In place of calculations or measurements, all entries below give a machine-learned model's estimate of what the named method would yield. Some random noise has been added.

With the ML-predicted HSE06 functional, the E_bind for neutral defects (positive if bound) for a substitutional lithium impurity adjacent to tantalum at an interstitial site in α-Ge works out to 2.3 eV.
For the pairing energy (neutral pair from neutral constituents, energy released on pairing) of the Co_Al-Sc_i complex in rhombohedral lanthanum aluminate, ML-predicted HSE06 yields 5.60 eV.
Our ML-predicted r²SCAN estimate of the segregation energy for an interstitial sulfur atom in the interfacial region of ZrMo₂ (relaxed from COD 1522745)/Si(110) (remark: an idealized interface) is about -2.7 eV.
If ML-predicted r2SCAN+rVV10 is used for the W(110)/Si-ended FeSi-structured CoSi(111) boundary decorated with 8.0 atoms of boron per square nanometre (remark: this method has passed no lab check, and failed one on pairs that react), the resulting relaxed separation work is 4.7 J/m2.
Applied to a substitutional La dopant adjacent to a substitutional vanadium dopant in diamond-cubic germanium, ML-predicted HSE06 gives the binding energy (positive if they attract) (between neutral defects) as 2.56 eV.
The ML-predicted HSE06 E_b (positive if bound) for neutral defects for the (Y_Si–Ag_Si) defect complex in elemental silicon (Si) is 1.8 eV.
For reference, the ML-predicted r²SCAN relaxed work of adhesion for the AgMg(110)/rutile-structured IrO₂(100) stack with sulfur at 5.9 atoms per nm² between the layers (remark: not checked against measurements) is 2.1 J/m2.
The ML-predicted HSE06 result for the incremental interstitial binding energy of diamond-cubic germanium (Fd3̄m) containing a single copper interstitial attached to the Zn3V cluster (remark: all defects neutral) is 2.28 eV.
Note that the ML-predicted r²SCAN interfacial segregation energy (energy at the preferred interface site, taking the semiconductor interior as zero) for a substitutional gallium atom sitting between the Y₃Si₅ film and the Ge(100) surface (remark: an idealized interface) is about -0.86 eV.
For a pair of adjacent defects in monolayer WS₂ comprising tellurium occupying one S site and an extra carbon atom on the monolayer, ML-predicted HSE06 gives the pair binding strength (energy by which the neutral pair lies below its separate neutral constituents) as -1.0 eV.
Evaluating the E_bind (neutral defects, energy cost of separating the pair) for Be on Ge's site next to Li on Ge's site in diamond-cubic Ge (Fd-3m) with ML-predicted HSE06 gives 0.8 eV.
We consider RuAl(110) deposited over fluorine at an areal density of 7.5 nm^-2 on rhombohedral MoB2-structured MoB₂(101̄4) (remark: this method has passed no lab check, and failed one on pairs that react), for which the ML-predicted r2SCAN+rVV10 relaxed work of separation is 1.3 J/m2.
Next is the Fᵢ–Ni_Cd center in zincblende cadmium(II) telluride (F4̄3m), where ML-predicted HSE06 puts the binding energy of the complex for neutral defects (isolated defects minus complex) at 1.4 eV.
ML-predicted HSE06 association energy (neutral defects, positive if bound) for a strontium–tungsten defect pair (Sr_Si–W_Si) in zinc-blende SiGe (F-43m, an ordered alloy): 0.7 eV.
Turning to an overlayer of CuAu(101) on α-MoB-structured MoB(112) with 7.8 atoms of boron per square nanometre at the buried interface (remark: this method has passed no lab check, and failed one on pairs that react), the ML-predicted r2SCAN+rVV10 relaxed separation energy per unit area amounts to about 3.0 J/m2.
With exchange and correlation described by ML-predicted r²SCAN, the segregation energy per dopant atom for one boron atom in place of a host Si atom at the boundary between Si(110) and a film of La₂Ni₃ (remark: an idealized interface) is -0.5 eV.
As for Ir₂Si on Si(111) with the Pd_i defect at the interface (remark: an idealized interface), the solute segregation energy (energy with the dopant at its preferred interface site less that with it in the semiconductor) with ML-predicted r²SCAN comes out at -1.3 eV.
System: a cluster of one N and one Ga substituted next to a vacancy in diamond cubic Si; functional: ML-predicted HSE06; total association energy (energy released when the vacancy and all dopants come together, all species neutral): about 4.0 eV.
